These calculated values have been blurred a little, so none is exact.

The segregation energy E_seg from the In0.25Ga0.75As interior obtained with approximate r2SCAN for Mg substituting for Ga or In at the In0.25Ga0.75As/GaAs(001) interface (0.78·10¹⁴ at./cm²) is about 0.1 eV.
Here the segregation energy E_seg from the AlAs interior for Ge substituting for Al or Ga at the AlAs/GaAs(001) interface (0.78·10¹⁴ at./cm²) is given by approximate r2SCAN as -0.05 eV.
Q: What is the approximate HSE06 segregation energy E_seg from the In0.25Ga0.75As interior for Zn in place of Ga or In at the interface of In0.25Ga0.75As on GaAs(001) (1.56×10¹⁴ per cm²)? A: about 0.1 eV.
The approximate r2SCAN segregation energy E_seg from the Al0.25Ga0.75As interior for substitutional P on the As site at the Al0.25Ga0.75As/GaAs(001) interface (1.56·10¹⁴ at./cm²) is about 0.0 eV.
Estimated interface segregation energy E_seg with respect to bulk Si for substitutional Sn on Ge or Si sites at the Si0.5Ge0.5/Si(001) interface (0.84·10¹⁴ at./cm²) (remark: the alloy is an ordered stand-in) (approximate r2SCAN): 0.0 eV.
When Sn in place of Ge or Si at the interface of Ge on Si0.25Ge0.75(001) (1.59×10¹⁴ per cm²) (remark: the alloy is an ordered stand-in) is treated with approximate HSE06, the interface segregation energy E_seg with respect to bulk Ge is 0.02 eV.
In this work, the segregation energy E_seg from the Si0.75Ge0.25 interior for Be substituting for Ge or Si at the Si/Si0.75Ge0.25(001) interface (1.66·10¹⁴ at./cm²) (remark: the alloy is an ordered stand-in) at the approximate r2SCAN level is 0.0 eV.
In approximate r2SCAN, the segregation energy E_seg from the In0.5Al0.5As interior associated with substitutional Te on the As site at the In0.5Al0.5As/In0.5Ga0.5As(001) interface (0.72·10¹⁴ at./cm²) is about -0.3 eV.
We report the approximate r2SCAN segregation energy E_seg from the GaAs interior for Sc substituting for Ga or In at the In0.5Ga0.5P/GaAs(001) interface (1.56·10¹⁴ at./cm²) as -0.43 eV.
What does approximate r2SCAN give for the segregation energy E_seg from the AlN interior of Be in place of Al or Ga at the interface of AlN on GaN(0001) (2.85×10¹⁴ per cm²)? -0.52 eV.
Here the segregation energy E_seg from the In0.5Al0.5As interior for B in place of Al or In at the interface of In0.5Al0.5As on InP(001) (1.43×10¹⁴ per cm²) is given by approximate r2SCAN as -0.23 eV.
The predicted segregation energy E_seg from the Si0.5Ge0.5 interior for P in place of Ge or Si at the interface of Si0.5Ge0.5 on Si(111) (0.65×10¹⁴ per cm²) (remark: the alloy is an ordered stand-in), using approximate r2SCAN, is about 0.0 eV.
In the approximate r2SCAN description of substitutional Se on Ge or Si sites at the Si0.5Ge0.5/Si(110) interface (0.6·10¹⁴ at./cm²) (remark: the alloy is an ordered stand-in), the segregation energy E_seg from the Si0.5Ge0.5 interior is 0.03 eV.
[approximate r2SCAN] The segregation energy E_seg from the GaN interior for Be in place of Ga or In at the interface of In0.25Ga0.75N on GaN(0001) (0.95×10¹⁴ per cm²) is about -0.2 eV.
Checked the approximate r2SCAN segregation energy E_seg from the AlN interior for B substituting for Al or Ga at the AlN/GaN(0001) interface (2.85·10¹⁴ at./cm²) and got about -0.1 eV.
